Estimated by a model fitted to DFT

crystal; theory; remark; work of separation W_sep [J/m²]
LaMg3 (100) (Fm-3m)/lanthanum stannate (100) (Fd-3m) interface; ML-predicted r2SCAN+rVV10; this method failed a lab check: work of separation; 3.8
TiIr3 (100) (Pm-3m)/manganese arsenide (10-10) (P6_3/mmc) interface; ML-predicted r2SCAN+rVV10; -; 3.37
dysprosium (0001) (P6_3/mmc)/molybdenum dioxide (010) (P2_1/c) interface; ML-predicted r2SCAN+rVV10; -; 3.78
P-3m1 Sb2Te(0001) on P42/mnm Ti2N(110); ML-predicted r2SCAN+rVV10; -; 2.77
YZn (100) (Pm-3m)/RbTmS2 (10-14) (R-3m) interface; ML-predicted r2SCAN+rVV10; this method failed a lab check: work of separation; 1.48
iron (110)/Al-ended 211 MAX-structured Ti2AlC (0001) interface; ML-predicted r2SCAN+rVV10; this method has passed no lab check, and failed one on pairs that react; 3.87
niobium diselenide (0001) (P6_3/mmc)/silver indium telluride (110) (I-42d) interface; ML-predicted r2SCAN+rVV10; this method failed a lab check: work of separation; 0.27
lithium (110)/FeB-structured titanium monosilicide (110) interface; ML-predicted r2SCAN+rVV10; this method has passed no lab check, and failed one on pairs that react; 1.79
iridium (001)/N-ended δ-MoN-structured molybdenum mononitride (11−20) interface; ML-predicted r2SCAN+rVV10; this method has passed no lab check, and failed one on pairs that react; 2.75
platinum manganese (110) (P4/mmm)/molybdenum trioxide (100) (Pnma) interface; ML-predicted r2SCAN+rVV10; this method failed a lab check: work of separation; 1.7
I4/m Nb5Se4(110) on P63mc CdS(11-20); ML-predicted r2SCAN+rVV10; this method failed a lab check: work of separation; 0.66
dysprosium (10-11) (P6_3/mmc)/Nb2B3 (010) (Cmcm) interface; ML-predicted r2SCAN+rVV10; -; 3.25
rhenium (0001) (P6_3/mmc)/hafnium oxide (001) (P4_2/nmc) interface; ML-predicted r2SCAN+rVV10; this method failed a lab check: work of separation; 1.39
scandium diboride (10-11) (P6/mmm)/zinc sulfide (110) (F-43m) interface; ML-predicted r2SCAN+rVV10; this method failed a lab check: work of separation; 1.41
bismuth vanadate (010) (C2/c)/silica (110) (I-42d) interface; ML-predicted r2SCAN+rVV10; -; 2.22
Hf5Ge3 (10-10) (P6_3/mcm)/tungsten (100) (Im-3m) interface; ML-predicted r2SCAN+rVV10; -; 5.31
dicobalt boride (101) (I4/mcm)/triiron silicide (100) (Fm-3m) interface; ML-predicted r2SCAN+rVV10; -; 4.61
zirconium trialuminide (101) (I4/mmm)/strontium nitride bromide (10-14) (R-3m) interface; ML-predicted r2SCAN+rVV10; this method failed a lab check: work of separation; 1.41
carbon (100) (Fd-3m)/barium hexafluoronickelate(IV) (10-10) (R-3m) interface; ML-predicted r2SCAN+rVV10; -; 0.9
thorium (100) (Fm-3m)/niobium-germanium (100) (Pm-3n) interface; ML-predicted r2SCAN+rVV10; -; 3.2
Pnma YCuS2(001) on R-3m CdCl2(0001); ML-predicted r2SCAN+rVV10; -; 0.21
HfRu (100) (Pm-3m)/molybdenum (111) (Im-3m) interface; ML-predicted r2SCAN+rVV10; -; 5.11
Fm-3m CdO(100) on I4/mmm Sr2ZnN2(110); ML-predicted r2SCAN+rVV10; -; 1.35
BaB2Se6 (001) (Cmce)/barium titanate (11-20) (R3m) interface; ML-predicted r2SCAN+rVV10; -; 0.5